# Neural-network predictions for real and hypothetical materials (not simulated directly)

Calculations on a-(HfO2)0.718(La2O3)0.186(Al2O3)0.096 with ML-r²SCAN+rVV10 (remark: a learned potential made the glass) yield a density of 7.7 g/cm³.